Values estimated by a neural network for possibly hypothetical materials (not simulated directly).

When CaZrO3/NaTa0.5Sb0.5O3 on KTa0.75Nb0.25O3(001) is calculated with an ML model of a dielectric-dependent hybrid + SOC (remark: this method failed a lab check), the conduction band offset (NaTa0.5Sb0.5O3 relative to CaZrO3) is -1.39 eV.